Fm-3m Co(100) on P2/c InNbO4(010)
functional: ML-r²SCAN+rVV10 with HSE06 band edges
remark: this method failed a lab check
electron barrier: 1.13 eV

bcc Nb (110)/hexagonal C (0001) interface
functional: ML-r²SCAN+rVV10
remark: this method failed a lab check
work of separation: 1.30 J/m²

Th5N4H8 [P-1], (1-11) surface, from the bulk band edges
functional: ML-HSE
ionization potential: 4.60 eV

cubic HfPdSn (110)/cubic TiPtSn (110) junction
functional: ML-r²SCAN+rVV10 with HSE06 band edges
valence offset (film less substrate): 0.22 eV

Cu<sub>3</sub>O<sub>2</sub>I<sub>2</sub> [P2<sub>1</sub>/c, monoclinic]
functional: ML-r²SCAN
remark: without LO-TO splitting
highest zone-center phonon: 598 cm-1

K<sub>2</sub>Ca<sub>3</sub>Si<sub>3</sub>O<sub>10</sub> [P-1, triclinic]
functional: ML-rev-vdW-DF2
estimated band gap: 4.64 eV

Yb<sub>3</sub>MnAg<sub>4</sub>F<sub>13</sub> [Cmm2, orthorhombic]
functional: ML-HSE
estimated band gap: 0.10 eV

non-crystalline Ga<sub>18.4</sub>Y<sub>12.2</sub>Si<sub>10.2</sub>O<sub>45</sub>N<sub>14.2</sub>
functional: ML-r²SCAN+rVV10
remark: a learned potential made the glass
Young's modulus: 113 GPa